Compound, Space group, Case, Functional, Remark, Result
Ge₃As₂S₈, "P-3m1, #164", vanadium on the germanium site, ML-hybrid DFT (HSE06), further charges may be stable, donor level (0/+) above Ev 0.33 eV
PaInPb₂O₆, "P2₁/c, #14", -, ML-DFT (PBEsol), -, formation enthalpy -2.12 eV per atom
AlGa₂P₃, "Cmc2₁, #36", -, ML-r2SCAN+U, -, modulus of elasticity in shear 53 GPa
half-Heusler RuTaSb, -, oxygen on the antimony site, ML-hybrid DFT (HSE06), further charges may be stable, donor level (0/+) above Ev 0.28 eV